Estimated by a model fitted to DFT

A silicon atom occupying a gallium lattice site paired with a bromine atom occupying a nitrogen lattice site in wurtzite gallium nitride was studied in ML-HSE06, where its E_b (isolated defects minus complex) for Br_N^{0} + Si_Ga^{+} -> (Br_N-Si_Ga)^{+} equals 0.16 eV.

Within estimated HSE06, a carbon interstitial paired with a fluorine atom occupying an oxygen lattice site in o-hafnia in Pca21 is found to have an E_b (isolated defects minus complex) for F_O^{+} + C_i^{2+} -> (F_O-C_i)^{3+} of -0.13 eV.

Interstitial K next to interstitial O in zinc-blende AlAs in F-43m was studied in ML-HSE06, where its E_b (isolated defects minus complex) for K_i^{+} + O_i^{0} -> (K_i-O_i)^{+} equals 0.3 eV.

Sr migration by the vacancy mechanism in SiC in P63mc (4H, on Si's site, paired with a vacancy of Si, charge -4) was studied in ML-estimated r2SCAN, where its migration barrier equals 3.79 eV.

Within surrogate HSE06, C on O's site next to interstitial Cr in anatase TiO2 in I41/amd (remark: shallow levels aren't counted) is found to have an ε(2+/0) − E_v of 3.23 eV.

Na on Al's site next to interstitial Al in θ-Al2O3 in C2/m was studied in ML-estimated HSE06, where its E_b (isolated defects minus complex) for Na_Al^{2-} + Al_i^{3+} -> (Na_Al-Al_i)^{+} equals 3.95 eV.

Within estimated HSE06, C on O's site next to S on O's site in monoclinic ZrO2 in P21/c (remark: shallow levels aren't counted) is found to have an ε(+/0) − E_v of 2.99 eV.

Migration of the Mo_C–V_C pair in diamond-cubic carbon in Fd-3m (singly positive) was studied in ML-predicted HSE06, where its migration barrier equals 9.3 eV.

Within estimated HSE06, a sulfur atom occupying an oxygen lattice site paired with a magnesium atom occupying a germanium lattice site in rutile germania in P42/mnm is found to have an E_b (isolated defects minus complex) for Mg_Ge^{0} + S_O^{0} -> (Mg_Ge-S_O)^{0} of 2.18 eV.

Re on Si's site next to interstitial K in alpha-quartz SiO2 in P3221 was studied in ML-HSE06 (remark: shallow levels aren't counted), where its ε(3+/2+) − E_v equals 1.31 eV.

Within ML-estimated HSE06, an oxygen interstitial paired with a vanadium atom occupying a germanium lattice site in zinc blende GeSi (an ordered alloy) is found to have an E_b (isolated defects minus complex) for vanadium_Ge^{-} + O_i^{0} -> (vanadium_Ge-O_i)^{-} of 0.6 eV.

A manganese interstitial paired with a carbon atom occupying an oxygen lattice site in rutile tin dioxide was studied in surrogate HSE06, where its E_b (isolated defects minus complex) for E_F at the VBM equals -4.53 eV.

Be on Mo's site next to interstitial Li in 2H-MoS2 in P63/mmc was studied in estimated HSE06, where its E_b (isolated defects minus complex) for Be_Mo^{2-} + Li_i^{+} -> (Be_Mo-Li_i)^{-} equals 1.26 eV.

Within ML-predicted HSE06, Cr_i migration in hexagonal boron nitride in P63/mmc (doubly positive) is found to have a migration barrier of 0.47 eV.

A sulfur atom occupying an oxygen lattice site paired with a phosphorus atom occupying a gallium lattice site in IGZO in P2/m (an ordered alloy) was studied in ML-HSE06 (remark: shallow levels aren't counted), where its ε(2+/0) − E_v equals 2.77 eV.

Re_i migration in orthorhombic yttrium fluoride in Pnma (doubly positive) was studied in ML-estimated r2SCAN, where its migration barrier equals 2.01 eV.

A native silicon interstitial paired with substitutional nitrogen in diamond cubic silicon in Fd-3m was studied in ML-HSE06, where its E_b (isolated defects minus complex) for neutral pair from neutral constituents equals 3.06 eV.

Within ML-estimated r2SCAN, Ga_i migration in rhombohedral LAO in R-3c (triply positive) is found to have a migration barrier of 0.9 eV.

Within ML-predicted HSE06, migration of the Cu_Ge–V_Ge pair in diamond-cubic germanium in Fd-3m (net charge 0) is found to have a migration barrier of 0.8 eV.

Within ML-estimated HSE06, a nitrogen interstitial paired with a copper interstitial in HZO in Pc (an ordered alloy) is found to have an E_b (isolated defects minus complex) for Cu_i^{2+} + N_i^{2+} -> (Cu_i-N_i)^{4+} of -0.35 eV.

Br migration by the interstitial mechanism in La2O3 in P-3m1 (hexagonal, charge -1) was studied in surrogate r2SCAN, where its migration barrier equals 0.92 eV.